Values estimated by a neural network for materials that may not exist (not simulated directly)

Crystal & Space group & Functional & Remark & Highest-frequency Γ mode without LO–TO splitting [cm-1] \\
\hline
CoNi2Sn2S2 & C2/m & ML-r2SCAN meta-GGA & without LO-TO splitting & 363 \\
ZrHf$_{10}$N$_2$ & P6/mmm, #191 & ML-r2SCAN meta-GGA & without LO-TO splitting & 483 \\